Properties predicted by machine learning for real and hypothetical materials (not simulated directly)

Q: What does ML-r2SCAN+rVV10 with HSE06 band edges give for orthorhombic PbO(100) on top of cubic ZnS(110)?
A: The valence offset (film less substrate) is 1.20 eV.